Pt5NiGa6 (Cmmm, No. 65)
functional: ML-r2SCAN
rms electron group velocity at EF: 8 ×10⁵ m/s

MgSi2B2O8 (P-1, No. 2), at T = 300 K
functional: ML-r2SCAN
50% quantile of the κL-weighted phonon frequency distribution: 115 cm⁻¹

La5Ge3P (P63/mcm, No. 193)
functional: ML-r2SCAN
unscreened Drude plasma frequency ħω_p: 0.9 eV

Tl2ZrO3 (Cmcm, No. 63)
functional: ML-r2SCAN
average phonon frequency: 239 cm⁻¹

RbBeCl(PCl4) (P212121, No. 19)
functional: ML-r2SCAN+U
E-modulus: 13 GPa

Ag4U3Mo3O20 (P1, No. 1)
functional: ML-r2SCAN
amorphous limit of the lattice thermal conductivity: 0.59 W/m-K

Mg3TaNi2 (Fmm2, No. 42)
functional: ML-r2SCAN
real dielectric function ε1(633 nm): -1

TmMgTiClF2 (P-6)
functional: ML-r2SCAN+rVV10
hole effective mass mh* in the (001) plane: 2.4 m_e

K4Rb6Hg5F20 (I4/mcm)
functional: ML-r2SCAN
Δn: 0.01

CsRh2Ga9 (P6/mmm, No. 191)
functional: ML-r2SCAN
E-modulus: 100 GPa

ErV2Zn2 (I4/mmm, No. 139)
functional: ML-r2SCAN
reflectivity (450 nm): 54 %

GeC (germanium carbide) (R3m, No. 160), at T = 300 K
functional: ML-r2SCAN
lattice thermal conductivity κL: 191 W/m-K

C12H17ClO3 (P21, No. 4)
functional: ML-r2SCAN+rVV10
electron density-of-states effective mass: 8 m_e

Mg3Ni2Al9 (Immm)
functional: ML-r2SCAN+rVV10
imaginary dielectric function ε2 (interband only) at 2 eV: 33

NaGaTe2 (Cmc21, No. 36)
functional: ML-r2SCAN shifted to the HSE06 gap
direct optical absorption onset E_onset at 10 μm⁻¹: 2.7 eV

Zn3Al2Se6 (R3, No. 146)
functional: ML-r2SCAN+rVV10
phonon free energy Fph(600 K): -157 meV atom⁻¹

YMgSiO4F (C2/c, No. 15)
functional: ML-r2SCAN+rVV10 and r2SCAN
h⁺ polaron eff. mass: 14 m_e

Lu3CoO6 (P-1, No. 2), (1-10)-oriented surface
functional: ML-r2SCAN
predicted band gap energy at the crystal face: 1.0 eV

FrSn2Cl5 (I4/mcm)
functional: ML-r2SCAN+rVV10
hole DOS effective mass: 6 m_e

Li3Co2SbO6 (C2/m, No. 12)
functional: ML-r2SCAN+U and HSE06
maximum polar-mode LO frequency ωLO: 692 cm⁻¹

LaNi3Au9 (C2/m, No. 12)
functional: ML-r2SCAN
D(EF) with spin-orbit interaction: 0.45 per eV per atom

Y2SrGeO6 (R-3), at 300 K
functional: ML-r2SCAN
50% quantile of the κL-weighted phonon frequency distribution: 65 cm⁻¹

Ta2MoSi6 (C222, No. 21)
functional: ML-r2SCAN
universal anisotropic index: 0.05

ScPd on InP(110)
functional: ML-r2SCAN with HSE06 band edges
remark: this method failed a lab check
ΦBp: 1.2 eV

LiYSe2 (R-3m, No. 166)
functional: ML-r2SCAN
electron mass m* in the basal (ab) plane: 0.4 m_e

bcc tungsten(110) contact to rhodium(III) oxide (001)
functional: ML-r2SCAN+rVV10 with HSE06 band edges
remark: this method failed a lab check
ΦBp: 1.5 eV

indium(101) on top of Ni3Ge(111)
functional: ML-r2SCAN+rVV10
contact potential across the interface: -1.1 eV

Zr2PN (R-3m, No. 166)
functional: ML-r2SCAN
imaginary dielectric function ε2 (interband only) at 0.75 eV: 39

MgCl2 (anhydrous magnesium chloride) (R-3m, No. 166), at T = 300 K
functional: ML-r2SCAN+rVV10
median phonon group velocity (heat-carrying modes): 3.1 km s⁻¹

MnNb3Al2C2 (P3m1, No. 156)
functional: ML-r2SCAN
unscreened Drude plasma frequency ħω_p: 3.4 eV

TaGa3SiPt3 (P4/nmm, No. 129)
functional: ML-r2SCAN
D(EF) with spin-orbit interaction: 0.30 per eV per atom

Mg6FeSn4RuRh4 (I-4m2, No. 119)
functional: ML-r2SCAN
atomization energy per atom with SOC: 3.8 eV per atom